- MgMnZnTcO₆ (P-1): ML-HSE estimated band gap 1.83 eV
- (10-14)-oriented ScCr₆ReTe₁₂ surface (R3m): ML-r²SCAN E_surf 0.41 J m⁻²
- Y4Ti16Nb2Ni3Ru (Amm2): ML-r²SCAN plasma energy ħω_p 1.78 eV
- amorphous Hf68Al32 oxynitride with 47% N: ML-r2SCAN with HSE06's shift (remark: a learned potential made the glass; this method failed a lab check) estimated Tauc bandgap E_g 3.51 eV
- YAlO₂Se (Cmc2₁), N-on-O substitution (N_{O}): ML-DD-RSH-CAM (remark: further charges may be stable) trap level E_t − E_v (0/-) 0.61 eV
- K2CrO4 (P-42m), (001) surface: ML-r²SCAN IP 5.46 eV
- Mg₂GaSbN₄ (Pmn2₁), O-on-N substitution (O_{N}): ML-HSE (remark: further charges may be stable) trap level E_t − E_v (+/0) 2.60 eV
- Y₃ScCo₄Ir₈ (P2): ML-r²SCAN formation energy from the elements -0.52 eV/atom
- HgCdAs₄ (P6₃/mmc): ML-r2SCAN+rVV10 plasma energy ħω_p 2.34 eV
- Ge(110)–NbPt₂ interface: ML-r2SCAN with HSE06 band edges (remark: this method failed a lab check) Schottky barrier to the conduction band 0.60 eV
- LiCo2B2 (I4/mmm), (112) surface: an ML model of the study of adsorption in HSE06 (starting from r2SCAN's structures) fluorine adsorption energy calculated with the HSE06 hybrid functional -1.44 eV
- Th10H10InN11 (Cmc21): ML-r2SCAN+rVV10 hole effective mass 1.86 m_e